Output of a DFT surrogate for materials that may not exist:

Compound  Symmetry  System  Theory  Remark  Result
N4TbTi3  P4/mbm, tetragonal  -  ML-DFT (r2SCAN)  without LO-TO splitting  highest phonon wavenumber at q = 0 (without LO–TO splitting) 669 cm⁻¹
CuGa4V3  Im-3m, cubic  -  ML-r2SCAN+D3  -  rigidity modulus 71 GPa
Ta3C2  Immm  -  ML-DFT (r2SCAN)  -  bulk modulus 271 GPa
CaHg3P5  P63/mmc  -  ML-r2SCANh  -  estimated Eg 0.00 eV
V2B3 on GaAs(110)  -  -  ML-DFT (r2SCAN)  -  interface energy 1.88 J/m^2
AlO4TiV  Imma, orthorhombic  neutral v_O center, O-rich chemical potentials  ML-DFT (r2SCAN)  -  E_f 6.15 eV
Ge2PdSe4  Cc, monoclinic  -  ML-DFT (r2SCAN)  -  heat of formation -0.30 eV atom⁻¹
amorphous Al43Sb29La28 oxide  -  -  ML-DFT (r2SCAN)  a learned potential made the glass  formation energy per atom -2.90 eV atom⁻¹
Ba2HgF6  Pnnm  at 300 K  ML-DFT (r2SCAN)  -  isotopically pure lattice thermal conductivity 1.26 W m⁻¹ K⁻¹
Ac3O6Tl  R-3, rhombohedral  Gd_Tl center, growth conditions giving the lowest defect formation energy  ML-r2SCAN with HSE06 band edges  further charges may be stable  energy of defect formation with the Fermi level at the gap centre -0.15 eV
MnSi16Ti15  Cm, monoclinic  -  ML-DFT (r2SCAN)  -  rigidity modulus 102 GPa
ZrS3 monolayer supported on IrTe2  -  -  ML-r2SCAN+rVV10 with HSE06 band edges  this method failed a lab check  n-type Schottky barrier height 0.43 eV